Machine-learned estimates follow: all values approximate what the named method would give, and none is a calculation or measurement. Some random noise has been added.

According to ML-estimated r2SCAN, the interface segregation energy (lowest-energy interface site minus semiconductor bulk site) for a single Au interstitial at the plane of contact between PtGe and Si(001) (remark: an idealized interface) equals -2.3 eV.
Property: relaxed separation work (lower of the values for leaving the impurity on the film or on the substrate); system: Cu(001) bonded to WC-ended ζ-Fe2N-type W2C(110) with 0.17 ML of S in between (remark: not checked against measurements); ML-estimated r2SCAN value: about 2.3 J/m².
Estimated work of separation for Sn(100) bonded to RuSi(110) (caesium chloride structure) with 1.0e15 Cr atoms per square centimetre in between (remark: this method has passed no lab check, and failed one on pairs that react) (ML-estimated r2SCAN+rVV10): about 3.31 J/m2.
Evaluating the segregation energy (dopant energy at the best interface site minus that inside the semiconductor) for interstitial vanadium located at the SiGe(110)/Zr2Si (relaxed from COD 2310931) boundary (remark: an idealized interface) with ML-estimated r2SCAN gives about -2.4 eV.
ML-estimated HSE06 | silicon containing Sc at an interstitial site attached to a complex of one vacancy and two Te on adjoining lattice sites | interstitial binding energy (relative to the existing neutral cluster and a distant neutral interstitial, positive if bound) | about 2.1 eV
Density functional theory with ML-estimated HSE06 puts the interstitial-to-cluster binding energy for the defect in Ge made by adding an extra N atom between lattice sites to the dopant-decorated vacancy As2V (remark: all defects neutral) at about 2.47 eV.
According to ML-estimated HSE06, the interstitial binding energy (relative to the existing neutral cluster and a distant neutral interstitial, positive if bound) for N at an interstitial site attached to the dopant-decorated vacancy BeV in Si equals 4.4 eV.
Going by ML-estimated HSE06, the binding energy (drop in energy from two distant neutral defects to one neutral pair) for the nearest-neighbour pair of a single Re atom replacing Hf and the Te-on-O substitution in hafnon, HfSiO4 should be about 2.1 eV.
Method: ML-estimated r2SCAN+rVV10; property: relaxed work of separation (cost per unit area of detaching the film, with the impurity on the more favourable face); structure: Ag(111) on B-type pentoxide-type Ta2O5(100) with an amount of O equivalent to 1/2 ML where the two meet (remark: this method failed a lab check: a work of adhesion's change between two substrates); value: 0.5 J/m².
Checked the ML-estimated HSE06 attachment energy (one extra neutral interstitial joining a neutral cluster, positive if bound) for Nb at an interstitial site attached to a monovacancy with one Al substituted in its first shell in Ge and got 2.24 eV.
For Al occupying one Si site at the interface that Si(001) forms with amorphous SnO2 (remark: an idealized interface; a learned potential made the glass), we find the ML-estimated r2SCAN dopant segregation energy (best interface site relative to the semiconductor interior, negative if the interface is preferred) to be about -1.5 eV.
System: the nearest-neighbour configuration of one Al atom in an interstitial position and Li at an interstitial site in rock-salt MgO; functional: ML-estimated HSE06; neutral binding energy (referenced to the two isolated neutral defects, positive if pairing is favoured): 1.1 eV.
The short answer is that the ML-estimated r2SCAN energy of segregation (dopant at the optimal interface site minus dopant in the semiconductor) for the RhSi/SiGe(001) heterointerface hosting C on a host lattice site (remark: an idealized interface) is -0.8 eV.
Note on a film of In(101) on corundum-type Al2O3(0001) with 3.8 atoms/nm² of N at the interface (remark: this method failed a lab check: a work of adhesion's change between two substrates): relaxed work of separation (impurity left on the energetically preferred surface) with ML-estimated r2SCAN+rVV10 is 1.51 J/m2.
When rutile-type RuO2(100) covered first with Al at an areal density of 3.1 nm^-2 and then with CuPd(110) (remark: not checked against measurements) is treated with ML-estimated r2SCAN, the work of adhesion (energy per area to part the interface into relaxed surfaces, leaving the impurity where the energy is lower) is 1.4 J/m2.
Our ML-estimated HSE06 estimate of the stepwise interstitial binding energy for germanium containing one C atom in an interstitial position attached to a complex of one vacancy and one Bi on adjoining lattice sites (remark: all defects neutral) is 3.42 eV.
Based on ML-estimated r2SCAN+rVV10, the relaxed work of separation (cost per unit area of detaching the film, with the impurity on the more favourable face) for the interface between Nb(110) and TiN(110) (rock salt structure) containing Al at a dose of 1.1e15 cm^-2 (remark: this method has passed no lab check, and failed one on pairs that react) is estimated at 3.2 J/m².
We consider the Ru_i defect located at the Si(111)/BeAu boundary (remark: an idealized interface), for which the ML-estimated r2SCAN bulk-to-interface segregation energy is about -2.49 eV.
